Surrogate-model predictions

Q: What does surrogate r²SCAN+rVV10 give for LaB<sub>6</sub> (111) on a VN (100) substrate?
A: The work of interfacial separation is 1.31 J/m2.

Q: What does surrogate r²SCAN+rVV10 give for P-3m1 La2O3(0001) on P312 SrGeTeO6(11-20)?
A: The work of interfacial separation is 1.68 J/m2.

Task: estimate the surrogate r²SCAN+rVV10 result for hexagonal YSi<sub>2</sub> (10-11) on a KPrS<sub>2</sub> (0001) substrate (remark: this method failed a lab check: work of separation).
Answer: work of interfacial separation 0.28 J/m2

Task: estimate the surrogate r²SCAN+rVV10 result for WB<sub>2</sub> (0001) on a ZnSe (111)A substrate (remark: this method failed a lab check: work of separation).
Answer: work of interfacial separation 2.09 J/m2